Machine-learning estimates, not calculations

crystal, method, remark, W_sep [J/m2]
hexagonal Co (0001) on a hexagonal Ti5Si3 (0001) substrate, ML-estimated r²SCAN+rVV10, -, 4.3
orthorhombic CoGe2 (110) on a tetragonal NbP (101) substrate, ML-estimated r²SCAN+rVV10, -, 3.2
trigonal Hf2N2S (0001) on an orthorhombic CaSO4 (001) substrate, ML-estimated r²SCAN+rVV10, -, 0.6
tetragonal Ta4N5 (100) on a tetragonal La2O2Te (101) substrate, ML-estimated r²SCAN+rVV10, this method failed a lab check: work of separation, 1.4
trigonal Ag2BaS2 (0001) on a tetragonal BaTe2 (100) substrate, ML-estimated r²SCAN+rVV10, -, 0.6
Im-3 IrAs3(100) on I4/mmm Ba2ZnN2(001), ML-estimated r²SCAN+rVV10, -, 1.3
orthorhombic SrNbO3 (010) on an orthorhombic IrGe (001) substrate, ML-estimated r²SCAN+rVV10, -, 1.9
Pm-3m ZrIr3(110) on C2/m Ga2O3(100), ML-estimated r²SCAN+rVV10, this method failed a lab check: work of separation, 1.6
hexagonal WC (10-10) on a perovskite Ti3AlC (100) substrate, ML-estimated r²SCAN+rVV10, -, 4.6
Fd-3m ZrW2(110) on Im-3m Na(110), ML-estimated r²SCAN+rVV10, -, 1.5
I4/mmm Tb2O2Te(102) on P-3m1 ThCu2P2(10-11), ML-estimated r²SCAN+rVV10, -, 1.1
CuZn (110) coating on KMgF3 (110), ML-estimated r²SCAN+rVV10, this method failed a lab check: a work of adhesion's change between two substrates, 0.4